Surrogate-model predictions

Q: What does estimated r2SCAN+rVV10 give for tetragonal Nb₃Si₂ (100) on monoclinic InNbO₄ (11-1) (remark: this method failed a lab check: work of separation)?
A: The work per unit area to separate the interface into two free surfaces is 2.6 J/m².

Q: What does estimated r2SCAN+rVV10 give for tetragonal Ni₂B (211) on cubic YAg (100)?
A: The work per unit area to separate the interface into two free surfaces is 4.3 J/m².

Q: What does estimated r2SCAN+rVV10 give for Fddd TiSi2(001) on R-3c Al2O3(0001) (remark: this method failed a lab check: work of separation)?
A: The work per unit area to separate the interface into two free surfaces is 1.5 J/m².

Q: What does estimated r2SCAN+rVV10 give for Ni (111)/Sc-terminated ScB₂ (11−21) (remark: this method has passed no lab check, and failed one on pairs that react)?
A: The reversible work per unit area to separate the interface into two free surfaces is 3.1 J/m².